Estimates for ideal, clean interfaces

1. P4/nmm PrOCl(001) with an I4/mmm RbAgO(110) overlayer: ML-r²SCAN+rVV10 work of separation per unit area 0.3 J/m^2
2. I4/mmm Y2BiO2(001) on F-43m LiAlSi(100): ML-r²SCAN+rVV10 (remark: this method failed a lab check: work of separation) work of separation per unit area 2.3 J/m^2
3. Ama2 Sr2GeSe4(100) with an Im-3m Cr(110) overlayer: ML-r²SCAN+rVV10 (remark: this method failed a lab check: work of separation) work of separation per unit area 1.4 J/m^2
4. Fm-3m KH(100) with a P4_2/mnm GeO2(100) overlayer: ML-r²SCAN+rVV10 work of separation per unit area 0.4 J/m^2
5. Pb(001) on a LaGaO3(120) (orthorhombic perovskite type) substrate: ML-r²SCAN+rVV10 (remark: this method failed a lab check: a work of adhesion's change between two substrates) interface separation energy 0.5 J/m^2
6. Cmce P(010) with a F-43m GaP(100) overlayer: ML-r²SCAN+rVV10 work of separation per unit area 0.4 J/m^2
7. V(110) on Al2SiO5(001) (andalusite structure): ML-r²SCAN+rVV10 (remark: this method failed a lab check: a work of adhesion's change between two substrates) interface separation energy 1.8 J/m^2
8. I4_1/a CaWO4(001) with a P-3m1 MgBe2N2(10-11) overlayer: ML-r²SCAN+rVV10 work of separation per unit area 0.6 J/m^2